Rough figures, taken from calculations and perturbed at random.

For a system consisting of the antimony dopant replacing germanium at site 5 of atomic plane 4 (coordinated by 3 Ge and 1 Si) at the interface between Si0.5Ge0.5 and amorphous Ti0.50(Si,Ge)0.50, wide sample 6, the approximate r²SCAN (VASP, relaxed) segregation energy E_seg from the bulk is -0.66 eV.
The approximate r²SCAN (VASP, relaxed) value of the segregation energy E_seg from the bulk for the gallium impurity occupying germanium site 3 in plane 5, surrounded by 1 Ge and 3 Si, at an amorphous Ti0.50(Si,Ge)0.50 contact on Si0.5Ge0.5 (sample 13) is about -0.1 eV.
The predicted segregation energy E_seg from the bulk for Se substituting for Si in the amorphous Ti0.50(Si,Ge)0.50 film of a contact to Si0.5Ge0.5 (sample 4, site 2, 5 Ti and 2 Si neighbors), using approximate r²SCAN (VASP, relaxed), is about -1.72 eV.
The segregation energy E_seg from the bulk obtained with approximate HSE06 + SOC for the P-doped a-Ti0.50Si0.50/Si contact (wide sample 4, dopant on Si site 1 in the film, next to 2 Ti + 4 Si) is -1.45 eV.
According to approximate HSE06 (Ansatz, unrelaxed, spin orbit: False), the segregation energy E_seg from the bulk for Sn substituting for Si in plane 3 (site 3, 4 Si neighbors) at the a-Mo0.33Si0.67/Si interface, sample 2 equals -0.29 eV.
For the P-doped a-Ti0.50(Si,Ge)0.50/Si0.5Ge0.5 interface (sample 4, dopant on Si site 1 in layer 1, coordination 2 Ti + 1 Ge + 3 Si), approximate HSE06 (Ansatz, unrelaxed, k points: 2) gives the segregation energy E_seg from the bulk as -0.60 eV.
The approximate HSE06 + SOC functional places the segregation energy E_seg from the bulk for substitutional As on Si site 1 (2 Ge and 2 Si neighbors) in layer 1 of the a-Ti0.50(Si,Ge)0.50/Si0.5Ge0.5 interface (sample 12) at about -1.0 eV.
In the case of As substituting for Si in plane 4 (site 4, 4 Si neighbors) at the a-Ti0.50Si0.50/Si interface, sample 14, the segregation energy E_seg from the bulk from approximate r²SCAN (VASP, relaxed) is -0.3 eV.
Approximate HSE06 + SOC | In for Si in plane 3 (site 1, with 2 Ge and 2 Si as neighbours) at a contact of amorphous Ti0.50(Si,Ge)0.50 on Si0.5Ge0.5, sample 9 | segregation energy E_seg from the bulk | -0.71 eV
